{"compound": "CoBi2", "space_group": "P-6", "system": "(12-31) surface", "method": "ML-r2SCAN+rVV10", "work function [eV]": 4.06}
{"compound": "As6Ir3Sb4", "space_group": "P63/mmc", "system": "(0001) surface", "method": "ML-DFT-r2SCAN", "work function [eV]": 4.79}